Just to confirm, the room-temperature ML-estimated photoemission threshold of MgSnB3P5 is 5.9 eV.